These calculated values have been blurred a little, so none is exact.

For the segregation energy from bulk Si0.5Ge0.5 of the Si0.5Ge0.5/Ge(001) heterojunction with an interfacial Ge or Si atom replaced by Pb (1.55×10¹⁴ per cm²) (remark: the alloy is an ordered stand-in), approximate HSE06 yields about -0.02 eV.
For O in an interstitial position adjacent to N replacing C (O_i–N_C) in 4H-silicon carbide (No. 186), the approximate HSE06 metastable (0/1-) defect level above the top of the valence band is about 1.08 eV.
Evaluating the pair binding energy (energy cost of separating the pair) for Fermi energy at mid-gap for Ti on Ga's site next to Zn on Ga's site in β-Ga2O3 (C2/m) with approximate HSE06 gives about 0.55 eV.
The approximate r2SCAN+rVV10 with HSE06 band edges functional places the n-type Schottky barrier for the Al (100)/monolayer BiOBr junction (remark: this method failed a lab check: a barrier's change between two contacts, against spectra) at about 0.10 eV.
Approximate r²SCAN | In replacing Ga adjacent to F replacing N (InGa–FN) in wurtzite gallium nitride | (2+/0) defect level above the top of the valence band | 1.60 eV
Q: What is the approximate r²SCAN change in the band offsets of Al0.25Ga0.75As relative to GaAs for Bi in place of As at the interface of Al0.25Ga0.75As on GaAs(001) (0.78×10¹⁴ per cm²)? A: 0.00 eV.
With exchange and correlation described by approximate r2SCAN+rVV10 with HSE06 band edges, the conduction band offset (GaSe relative to MgAl2S4) for GaSe on MgAl2S4 is about -0.75 eV.
We report the approximate HSE06 pair binding energy (energy cost of separating the pair) for Fermi energy at the valence band edge for Sn on Ga's site next to a vacancy of In in InGaZnO4 (P2/m, an ordered alloy) (remark: Sn_Ga–v_In(+2) can rearrange into a lower defect; the host may rearrange around Sn_Ga–v_In(+2); a lower state of Sn_Ga–v_In(+2) may be missing; Sn_Ga–v_In can rearrange into a lower defect; the host may rearrange around v_In(0)) as about 0.6 eV.
In the case of substitutional Ga on Ge or Si sites at the Ge/Si(110) interface (1.59×10¹⁴ per cm²), the ΔE (substituting for Ge in Ge atomic layer 2, relative to the main interface site) from approximate r²SCAN is about -0.01 eV.
Approximate HSE06 puts the segregation energy from bulk Al0.25Ga0.75As for Se in place of As at the interface of Al0.25Ga0.75As on GaAs(001) (1.56×10¹⁴ per cm²) at 0.00 eV.
The separation work obtained with approximate r2SCAN+rVV10 for P-4m2 Ga2AsP(100) [zincblende (110)] on Pm-3m LaAlO3(110) is about 1.38 J/m².
In the approximate r²SCAN description of Y-doped Mo at 550 K, the segregation energy at the most favourable site is about -1.62 eV.
